Predictions of a model fitted to DFT for materials that may not exist (not first-principles results):

Crystal  Space group  Method  Result
Sr4Ga2O6Te  I4/mmm  ML-HSE06  electronic part of the relative permittivity (ε_el) 4.33
ordered Cs0.5K0.5Ta2O5F  P1  ML-r2SCAN  electronic part of the relative permittivity (ε_el) 3.96
Li3Ga(PO4)2  Cmce  ML-HSE06, on the structure from r2SCAN  high-frequency dielectric constant (HSE06) 2.69
SrCa2O3  C2/m  ML-r2SCAN  high-frequency dielectric constant ε_∞ (r2SCAN) 3.51
SbSe2  C2/m  ML-HSE06  electronic part of the relative permittivity (ε_el) 13.0
Mg2HfSn(SeO4)6  R3  ML-r2SCAN  high-frequency dielectric constant ε_∞ (r2SCAN) 2.84
BiAlF6  R-3  ML-HSE06  electronic part of the relative permittivity (ε_el) 2.33
Ca3SnSe4  R-3m  ML-r2SCAN  high-frequency dielectric constant ε_∞ (r2SCAN) 6.94
MgInMoO5  P6_3mc  ML-HSE06, on the structure from r2SCANh  high-frequency dielectric constant (HSE06) 4.28
Sr4Hf4O11  Pm  ML-r2SCAN  electronic part of the relative permittivity (ε_el) 5.50
MgHBr  P4/nmm  ML-HSE06  electronic part of the relative permittivity (ε_el) 3.56
Co2Tl2S7  P-4n2  ML-r2SCAN+U and HSE06  electronic part of the relative permittivity (ε_el) 8.8
MgTeO4  P2/c  ML-HSE06  electronic part of the relative permittivity (ε_el) 3.46
BaCaFe4O7  Pna21  ML-HSE06  electronic part of the relative permittivity (ε_el) 4.28
MnTiSiO5  C2/c  ML-r2SCAN+U and HSE06  electronic part of the relative permittivity (ε_el) 4.11
Ca2SiO4  Imma  ML-r2SCAN  high-frequency dielectric constant ε_∞ (r2SCAN) 3.03
Rb2AcPuO6  Fm-3m  ML-HSE06  electronic part of the relative permittivity (ε_el) 4.01
MnTe6S13  R-3  ML-r2SCAN+U and HSE06  electronic part of the relative permittivity (ε_el) 11.3
Pb4Si5O18  C2  ML-r2SCAN  high-frequency dielectric constant ε_∞ (r2SCAN) 3.81
Na2Tl2TiN4  C222  ML-r2SCAN  high-frequency dielectric constant ε_∞ (r2SCAN) 7.50
C8H6N2O2  P-1  ML-r2SCAN  high-frequency dielectric constant ε_∞ (r2SCAN) 3.19
CrP3O9  P2_1/c  ML-r2SCAN+U and HSE06  electronic part of the relative permittivity (ε_el) 2.58
Li2CaGe2Te4  R3m  ML-r2SCANh  electronic part of the relative permittivity (ε_el) 11.7
Cr4CoF17  P63mc  ML-HSE06  electronic part of the relative permittivity (ε_el) 2.80